Within an ML model of the study of adsorption in HSE06+D4 (starting from r2SCAN's structures), the (010) NbTeI₃ surface (P2/c) is found to have an energy change on fluorine adsorption using the HSE06 hybrid functional with Grimme's D4 dispersion of 0.72 eV.
Within an ML model of the study of adsorption in HSE06 (starting from r2SCAN's structures), the (001) surface of KAl3As2S2 (P-4m2) is found to have a H adsorption energy (HSE06) of 1.42 eV.
Within ML-RPBE, the (100) surface of Hf7GeO10 (I-4m2) is found to have a RPBE adsorption energy of C of 1.88 eV.
The (01-11) surface of YAu2Si2 (P-3m1) was studied in ML-RPBE, where its RPBE adsorption energy of N equals -0.34 eV.
Within ML-RPBE, the (101̄4) ScNbN₂ surface (R3̄m) is found to have a RPBE adsorption energy of H of 0.20 eV.
the (101̄0) Ca₂Ge₃O₈ surface (P6₃mc) was studied in ML-BEEF-vdW, on RPBE's structures, where its CO adsorption energy (BEEF-vdW) equals -0.46 eV.
Within ML-RPBE, the (010) MnCu₆Al₅ surface (Cmmm) is found to have a RPBE adsorption energy of H of -0.01 eV.
the (010) FeBiTe₄ surface (Cmmm) was studied in an ML model of the study of adsorption in HSE06+D4 (starting from r2SCAN's structures), where its OH adsorption energy (HSE06+D4) equals 1.12 eV.
Within ML-RPBE, the (010) ZrTa₂C₃ surface (Immm) is found to have a RPBE adsorption energy of N of 0.29 eV.
Within ML-BEEF-vdW, on RPBE's structures, the (100) Mg₉Mn₄ surface (I4/mmm) is found to have a CO adsorption energy (BEEF-vdW) of -0.92 eV.
Within ML-RPBE, the (001) Hf₄TiBi₄ surface (I4/m) is found to have a RPBE adsorption energy of H of -0.37 eV.
the (100) Mg₅Ti₁₂Ga₃Mo₉ surface (Pmmn) was studied in an ML model of the study of adsorption in HSE06 (starting from r2SCAN's structures), where its H adsorption energy (HSE06) equals -1.09 eV.